Estimates for ideal, clean interfaces

surrogate r2SCAN+rVV10 gives a gold(111)/tungsten carbide-structured molybdenum monocarbide (10−11) stack (remark: this method has passed no lab check, and failed one on pairs that react) a reversible work per unit area to separate the interface into two free surfaces of 2.71 J m⁻².
surrogate r2SCAN+rVV10 gives Cmcm Hf3AlN(001) on P63/mmc CuScO2(10-10) (remark: this method failed a lab check: work of separation) a work per unit area to separate the interface into two free surfaces of 2.31 J m⁻².
surrogate r2SCAN+rVV10 gives MAX-phase Ti2AlN(0001)/chalcopyrite copper indium telluride (110) (remark: this method failed a lab check: work of separation) a work per unit area to separate the interface into two free surfaces of 2.62 J m⁻².
surrogate r2SCAN+rVV10 predicts that hexagonal titanium(10-10)/orthorhombic V2B3(111) has a work per unit area to separate the interface into two free surfaces of 5.32 J m⁻².
surrogate r2SCAN+rVV10 gives Fm-3m Pt(111) on I4/mcm TlSe(100) (remark: this method failed a lab check: work of separation) a work per unit area to separate the interface into two free surfaces of 1.45 J m⁻².
surrogate r2SCAN+rVV10 gives fcc silver(111)/rhombohedral Bi3Se4(0001) a work per unit area to separate the interface into two free surfaces of 0.7 J m⁻².
surrogate r2SCAN+rVV10 gives P6/mmm AlB2(10-12) on Fd-3m Ti2C(110) a work per unit area to separate the interface into two free surfaces of 4.18 J m⁻².
surrogate r2SCAN+rVV10 predicts that β-Mo2N(001)/trigonal hafnium disulfide (0001) (remark: this method failed a lab check: work of separation) has a work per unit area to separate the interface into two free surfaces of 1.44 J m⁻².
surrogate r2SCAN+rVV10 predicts that tetragonal scandium vanadate (101)/monoclinic lanthanum vanadate (010) has a work per unit area to separate the interface into two free surfaces of 1.08 J m⁻².
surrogate r2SCAN+rVV10 gives Cmcm HfSi2(021) on I4/mmm In(110) a work per unit area to separate the interface into two free surfaces of 1.33 J m⁻².
surrogate r2SCAN+rVV10 gives cubic beryllium selenide (111)A/trigonal lanthanum oxyselenide (0001) a work per unit area to separate the interface into two free surfaces of 1.56 J m⁻².
surrogate r2SCAN+rVV10 gives tetragonal titanium trialuminide (101)/tetragonal thulium oxyiodide (001) (remark: this method failed a lab check: work of separation) a work per unit area to separate the interface into two free surfaces of 0.52 J m⁻².
surrogate r2SCAN+rVV10 gives rock-salt lithium fluoride (100)/orthorhombic thallium iodide (111) a work per unit area to separate the interface into two free surfaces of 0.22 J m⁻².
surrogate r2SCAN+rVV10 gives bcc lithium(110)/monoclinic gallium oxide (100) (remark: this method failed a lab check: work of separation) a work per unit area to separate the interface into two free surfaces of 1.35 J m⁻².
surrogate r2SCAN+rVV10 predicts that bcc molybdenum(110)/tetragonal magnesium fluoride (100) (remark: this method failed a lab check: work of separation) has a work per unit area to separate the interface into two free surfaces of 0.67 J m⁻².
surrogate r2SCAN+rVV10 predicts that trigonal palladium thiophosphate (0001)/cubic cadmium fluoride (111) has a work per unit area to separate the interface into two free surfaces of 0.13 J m⁻².
surrogate r2SCAN+rVV10 gives Fd-3m LaPt2(110) on R-3 ZnSnF6(01-12) (remark: this method failed a lab check: work of separation) a work per unit area to separate the interface into two free surfaces of 2.81 J m⁻².
surrogate r2SCAN+rVV10 gives fcc palladium(110)/rhombohedral nickel carbide (01-12) a work per unit area to separate the interface into two free surfaces of 3.86 J m⁻².
surrogate r2SCAN+rVV10 gives bcc potassium(111)/rhombohedral GST124(0001) (remark: this method failed a lab check: work of separation) a work per unit area to separate the interface into two free surfaces of 0.92 J m⁻².
surrogate r2SCAN+rVV10 predicts that rock-salt potassium iodide (100)/cubic RbHgF3(100) has a work per unit area to separate the interface into two free surfaces of 0.71 J m⁻².
surrogate r2SCAN+rVV10 predicts that hexagonal Nb4AlC3(0001)/trigonal calcium magnesium nitride (0001) (remark: this method failed a lab check: work of separation) has a work per unit area to separate the interface into two free surfaces of 1.37 J m⁻².
surrogate r2SCAN+rVV10 predicts that hexagonal Hf5Si3(0001)/hexagonal boron nitride (0001) (remark: this method failed a lab check: work of separation) has a work per unit area to separate the interface into two free surfaces of 0.91 J m⁻².
surrogate r2SCAN+rVV10 gives tetragonal copper dialuminide (110)/tetragonal Hf3Si2(100) a work per unit area to separate the interface into two free surfaces of 3.38 J m⁻².
surrogate r2SCAN+rVV10 gives P6/mmm NbB2(0001) on P63/mmc Ru(10-10) a work per unit area to separate the interface into two free surfaces of 6.07 J m⁻².
surrogate r2SCAN+rVV10 gives cubic PdCu3(110)/rhombohedral lanthanum aluminate (10-14) (remark: this method failed a lab check: work of separation) a work per unit area to separate the interface into two free surfaces of 1.53 J m⁻².
surrogate r2SCAN+rVV10 predicts that rhombohedral Bi2GeTe4(0001)/orthorhombic thorium diselenide (001) has a work per unit area to separate the interface into two free surfaces of 0.55 J m⁻².
surrogate r2SCAN+rVV10 gives trigonal tellurium(10-10)/hexagonal ScAl3C3(0001) a work per unit area to separate the interface into two free surfaces of 1.75 J m⁻².
surrogate r2SCAN+rVV10 predicts that tetragonal barium ditelluride (112)/cubic germanium(110) has a work per unit area to separate the interface into two free surfaces of 0.98 J m⁻².
surrogate r2SCAN+rVV10 gives an aluminum(111)/wolframite-structured indium tantalate (−111) stack (remark: this method failed a lab check: a work of adhesion's change between two substrates) a reversible work per unit area to separate the interface into two free surfaces of 1.44 J m⁻².
surrogate r2SCAN+rVV10 predicts that Cmcm LaRh(001) on P4/nmm LaOF(001) (remark: this method failed a lab check: work of separation) has a work per unit area to separate the interface into two free surfaces of 1.21 J m⁻².
surrogate r2SCAN+rVV10 gives cubic lanthanum monoselenide (100)/tetragonal lanthanum copper oxysulfide (102) (remark: this method failed a lab check: work of separation) a work per unit area to separate the interface into two free surfaces of 0.83 J m⁻².
surrogate r2SCAN+rVV10 predicts that I4/mcm Hf2Si(101) on I4/m Ga2Te5(100) (remark: this method failed a lab check: work of separation) has a work per unit area to separate the interface into two free surfaces of 2.16 J m⁻².